Estimates, from a fitted model

Columns: ML-estimated elastic stiffness c_33 [GPa]; ML-estimated compression modulus [GPa]
Zn0.982Mn0.018O2H2, 58 38.6
CeRe2Si2, 260 158
F2, 11.0 4.01
VN6 [P6/mmm], 52 17.4